Read every value below as a machine-learned estimate of what the stated method would give, not as a calculation or measurement. Some random noise has been added.

The ML-HSE06 number for the binding energy (drop in energy from two distant neutral defects to one neutral pair) of the nearest-neighbour configuration of B occupying one Si site and one La atom in place of a host Ge atom in SiGe is about 0.7 eV.
For reference, the ML-HSE06 neutral binding energy (referenced to the two isolated neutral defects, positive if pairing is favoured) for a single B interstitial as a nearest neighbour of Ag substituting for Zn in zinc-blende ZnSe is 2.6 eV.
Applied to a single N interstitial in the first coordination shell of the Fe_Ga substitutional defect in zinc-blende GaSb, ML-HSE06 gives the binding energy (neutral pair relative to its separate neutral parts, positive if bound) as 1.6 eV.
Based on ML-r2SCAN, the relaxed work of adhesion for the Sn(100)-on-YF3(001) (β-YF3 structure) interface carrying O at 10.3 atoms per nm² (remark: not checked against measurements) is estimated at 0.6 J/m2.
We report the ML-r2SCAN segregation energy for one Pd atom in an interstitial position at the Si(110) face beneath a layer of HfZn2 (relaxed from COD 7221109) (remark: an idealized interface) as about -1.8 eV.
Our ML-HSE06 estimate of the binding energy (neutral pair relative to its separate neutral parts, positive if bound) for vanadium substituting for W and an extra Co atom on the monolayer in adjacent positions in the monolayer WSe2 lattice is 2.1 eV.
